Compound	Method	Remark	Result
EuSi2 on β-Ga2O3(010)	ML-r²SCAN	-	interfacial energy -0.9 J/m2
YAg(110) [Pm-3m] on a ZrSiS(001) [P4/nmm] substrate	ML-r²SCAN+rVV10	this method failed a lab check	ideal work of separation 1.6 J/m2